Rough figures, taken from calculations and perturbed at random.

The pairing energy (energy released on pairing) for neutral defects for Si on In's site next to Zr on In's site in bixbyite In2O3 (Ia-3), according to approximate DFT-HSE06, is -0.30 eV.
The approximate DFT-HSE06 functional places the pairing energy (energy released on pairing) for neutral defects for the nitrogen–vacancy complex (N$_\text{O}$–V$_\text{O}$) in ferroelectric orthorhombic hafnia (remark: a level of N_O–v_O may be missing) at 2.5 eV.
Approximate DFT-HSE06 | the carbon–scandium complex (C$_\text{N}$–Sc$_\text{Ga}$) in hexagonal gallium(III) nitride | pairing energy (energy released on pairing) for neutral defects | about -0.3 eV
Question: For the fluorine–molybdenum complex (F$_\text{O}$–Mo$_\text{In}$) in bixbyite indium(III) oxide, what is the pairing energy (energy released on pairing) for neutral defects in approximate DFT-HSE06? Answer: about -0.49 eV.
Checked the approximate DFT-HSE06 pairing energy (energy released on pairing) for neutral defects for the calcium–copper complex (Ca$_\text{Al}$–Cu$_\text{i}$) in corundum (aluminum oxide) and got 7.49 eV.
Property: pairing energy (energy released on pairing) for neutral defects; system: Al on Ti's site next to F on O's site in anatase TiO2 (I41/amd); approximate DFT-HSE06 value: about 3.09 eV.
For the pairing energy (energy released on pairing) for neutral defects of the gallium–hafnium complex (Ga$_\text{Al}$–Hf$_\text{Al}$) in wurtzite aluminum nitride (P6$_3$mc), approximate DFT-HSE06 yields 0.19 eV.
Density functional theory with approximate DFT-HSE06 puts the pairing energy (energy released on pairing) for neutral defects for the carbon–phosphorus complex (C$_\text{Si}$–P$_\text{Si}$) in zinc-blende silicon carbide at 0.11 eV.
System: the nitrogen–nitrogen complex (N$_\text{O}$–N$_\text{O}$) in HZO (Pc, atomically ordered alloy); functional: approximate DFT-HSE06; pairing energy (energy released on pairing) for neutral defects: 1.14 eV.
The approximate DFT-HSE06 prediction for the pairing energy (energy released on pairing) for neutral defects of Cl on Te's site next to a vacancy of Te in ZnTe (F-43m) (remark: Cl_Te–v_Te(0) can rearrange into a lower defect; the host may rearrange around Cl_Te–v_Te(0); v_Te can rearrange into a lower defect) is 0.92 eV.
The short answer is that the approximate DFT-HSE06 pairing energy (energy released on pairing) for neutral defects for the oxygen–silicon complex (O$_\text{P}$–Si$_\text{Ga}$) in cubic gallium(III) phosphide is about 1.93 eV.
Applied to the hydrogen–hydrogen complex (H$_\text{i}$–H$_\text{i}$) in ZB indium(III) phosphide, approximate DFT-HSE06 gives the pairing energy (energy released on pairing) for neutral defects as 2.0 eV.
Approximate DFT-HSE06 | the gold–chromium complex (Au$_\text{Si}$–Cr$_\text{i}$) in diamond cubic silicon | pairing energy (energy released on pairing) for neutral defects | 1.9 eV
The short answer is that the approximate DFT-HSE06 pairing energy (energy released on pairing) for neutral defects for the phosphorus–sulfur complex (P$_\text{Si}$–S$_\text{C}$) in 4H-silicon carbide (P6$_3$mc) is about 1.40 eV.
